According to ML-r2SCAN+rVV10, Ba9Sr3P2C6 (space group R-3m) (remark: without LO-TO splitting) has a highest Γ-point phonon frequency of 1146 cm⁻¹. According to ML-r2SCAN, Ag5Al2O4 (space group I4/mcm) (remark: without LO-TO splitting) has a highest Γ-point phonon frequency of 791 cm⁻¹. According to ML-r2SCAN0, Ni3(BO3)2 (nickel orthoborate) (space group R-3c, No. 167) (remark: without LO-TO splitting) has a highest Γ-point phonon frequency of 1341 cm⁻¹. At the ML-r2SCAN level, BeLiYAs2 (space group P3m1, No. 156) (remark: without LO-TO splitting) shows a highest Γ-point phonon frequency of 479 cm⁻¹. At the ML-r2SCAN+rVV10 level, LiGe2Br5 (space group C2/m, No. 12) (remark: without LO-TO splitting) shows a highest Γ-point phonon frequency of 281 cm⁻¹. At the ML-r2SCAN level, Hf5Ge3 (space group P63/mcm) (remark: without LO-TO splitting) shows a highest Γ-point phonon frequency of 259 cm⁻¹. According to ML-r2SCAN+rVV10, InKSe2 (space group I4/mcm, No. 140) (remark: without LO-TO splitting) has a highest Γ-point phonon frequency of 234 cm⁻¹. According to ML-r2SCAN+rVV10, Ga39AlSb32P8 (space group P-4m2, No. 115) (remark: without LO-TO splitting) has a highest Γ-point phonon frequency of 350 cm⁻¹. According to ML-HSEsol, Ga2SCl4 (space group P4/mmm) (remark: without LO-TO splitting) has a highest Γ-point phonon frequency of 465 cm⁻¹. According to ML-r2SCAN+rVV10, Hg5Na4Cs6Cl20 (space group P21, No. 4) (remark: without LO-TO splitting) has a highest Γ-point phonon frequency of 316 cm⁻¹. According to ML-r2SCAN, GaInMn2Y3Dy3S14 (space group P63, No. 173) (remark: without LO-TO splitting) has a highest Γ-point phonon frequency of 388 cm⁻¹. According to ML-r2SCAN, Pb2AgGeF8 (space group C2/m, No. 12) (remark: without LO-TO splitting) has a highest Γ-point phonon frequency of 551 cm⁻¹. According to ML-r2SCAN+U, BiNbO4 (bismuth niobate) (space group I41md, No. 109) (remark: without LO-TO splitting) has a highest Γ-point phonon frequency of 804 cm⁻¹. According to ML-r2SCAN, NaPO3NH3 (monosodium phosphoramidate) (space group P63, No. 173) (remark: without LO-TO splitting) has a highest Γ-point phonon frequency of 3149 cm⁻¹. At the ML-r2SCAN+U level, NiHf2O6·4H2O (space group C2/c, No. 15) (remark: without LO-TO splitting) shows a highest Γ-point phonon frequency of 3775 cm⁻¹. At the ML-r2SCAN+rVV10 level, Zn3Sn2GeP3N3 (space group P1) (remark: without LO-TO splitting) shows a highest Γ-point phonon frequency of 632 cm⁻¹. According to ML-r2SCAN, CoAlTa2O8 (space group P-6m2, No. 187) (remark: without LO-TO splitting) has a highest Γ-point phonon frequency of 880 cm⁻¹. According to ML-r2SCAN+U, MgFe2O7B2 (space group R32, No. 155) (remark: without LO-TO splitting) has a highest Γ-point phonon frequency of 1307 cm⁻¹. According to ML-r2SCAN, ThTi7O16 (space group P1) (remark: without LO-TO splitting) has a highest Γ-point phonon frequency of 829 cm⁻¹. According to ML-r2SCAN, Mg4GdKPI9 (space group P21/m, No. 11) (remark: without LO-TO splitting) has a highest Γ-point phonon frequency of 318 cm⁻¹. According to ML-r2SCAN+rVV10, SnRb2Te4 (space group P-1, No. 2) (remark: without LO-TO splitting) has a highest Γ-point phonon frequency of 199 cm⁻¹. At the ML-HSEsol level, SnAl4S4 (space group Pa-3, No. 205) (remark: without LO-TO splitting) shows a highest Γ-point phonon frequency of 494 cm⁻¹. According to ML-r2SCAN+U, MoNbPaO6 (space group P-31c, No. 163) (remark: without LO-TO splitting) has a highest Γ-point phonon frequency of 700 cm⁻¹. At the ML-r2SCAN level, Ta2MgAgSe7 (space group C2, No. 5) (remark: without LO-TO splitting) shows a highest Γ-point phonon frequency of 290 cm⁻¹.